Surrogate-model predictions

Task: estimate the surrogate r2SCAN+rVV10 result for the TiN(001)/rock salt-type SrO(001) interface (remark: this method failed a lab check: a work of adhesion's change between two substrates).
Answer: work of separation 0.8 J m⁻²

Q: What does surrogate r2SCAN+rVV10 give for Cmcm BaPd(010) on Fm-3m BaF2(110) (remark: this method failed a lab check: work of separation)?
A: The work of separation is 0.7 J m⁻².